Estimates only: a machine-learned model predicted what each named method would give, and no value below is a calculation or measurement. Some random noise has been added.

The value we adopt for the estimated HSE06 E_bind (neutral pair from neutral constituents, isolated defects minus complex) of an interstitial Pd atom complexed with a substitutional H impurity at the O site in quartz-type GeO₂ is 3.7 eV.
Checked the estimated HSE06 binding energy (positive if they attract) (between neutral defects) for As on O's site next to interstitial N in tetragonal SrTiO3 (I4/mcm) and got 3.0 eV.
What does estimated HSE06 give for the binding energy (positive if they attract) (between neutral defects) of a Cl substitutional on O neighboring an interstitial S atom in tetragonal hafnium silicate (No. 141)? 3.7 eV.
For a system consisting of 1L MoSe2 with a single F atom replacing Se sitting right next to Ti occupying one Mo site (remark: all defects neutral), the estimated HSE06 pair binding energy is 2.0 eV.
Here the complex binding energy (neutral defects, positive = bound) for the complex formed by a Sb substitutional on Ti and a Zr interstitial in rutile O₂Ti (P4₂/mnm) is given by estimated HSE06 as -0.4 eV.
The table lists the estimated HSE06 binding energy (positive if they attract) (between neutral defects) for Si-site Au next to C-site Br in 4H-silicon carbide (P6₃mc) as 3.94 eV.
Our estimated HSE06 estimate of the binding energy Eb (positive if bound) for neutral pair from neutral constituents for the La_B-Hf_i associate in cubic BAs is 1.55 eV.
The predicted binding energy E_b (neutral pair from neutral constituents, energy released on pairing) for F on S's site next to Ta on Mo's site in 2H-MoS2 (P63/mmc), using estimated HSE06, is 1.69 eV.
If estimated HSE06 is used for Cᵢ–Naᵢ in cuprite Cu₂O, the resulting complex binding energy (energy released on pairing) for neutral pair from neutral constituents is 2.0 eV.
The entry for Mn at a substitutional site adjacent to a Cl interstitial defect in diamond (C) records the estimated HSE06 association energy for neutral pair from neutral constituents (energy released on pairing) as 3.19 eV.
Estimated HSE06 binding energy (> 0 is attractive) for neutral defects for the titanium–chromium complex (Ti_i–Cr_Zn) in zinc oxide ZnO: 1.05 eV.
Estimated HSE06 | the zinc vacancy next to a nitrogen-on-oxygen substitution ($\mathrm{V_{Zn}}$–$\mathrm{N_{O}}$) in InGaZnO$_4$ (#10, ordered alloy structure) | association energy for neutral defects (energy cost of separating the pair) | 0.1 eV
This section concerns a pair made of a substitutional Ca impurity at the Si site and Fe at an interstitial site in zircon-type ZrSiO4, whose binding energy (positive if they attract) (between neutral defects) in estimated HSE06 is 6.79 eV.
The estimated HSE06 result for the pairing energy (neutral defects, energy cost of separating the pair) of a vacancy–Br defect pair (V_Zn–Br_O) in ZnO is 3.5 eV.
In the estimated HSE06 description of P on C's site next to interstitial Mo in 4H-SiC (P63mc), the pairing energy (> 0 is attractive) for neutral defects is 1.32 eV.
Estimated HSE06 pair binding energy (neutral defects, energy cost of separating the pair) for a hydrogen–hydrogen defect pair (H(i)–H(i)) in sinoite (Si2N2O): 2.5 eV.
If you need the complex binding energy (positive if bound) for neutral defects for the Cu–As complex (Cu_i–As_O) in rutile tin(IV) oxide (P42/mnm), estimated HSE06 gives 1.7 eV.
